Estimated by a model fitted to DFT

At the ML-HSE06 level, the As_O-B_Si complex in sinoite (Si2N2O) shows a binding energy (attraction positive) for As_O(-1) + B_Si(-1) → As_O–B_Si(-2) of -0.62 eV.
At the ML-predicted HSE06 level, the nearest-neighbour configuration of the Fe_i defect and Te on the O sublattice in anatase TiO2 (I41/amd) (remark: shallow levels aren't counted) shows a location of ε(+8/+6) above the valence band edge of 1.2 eV.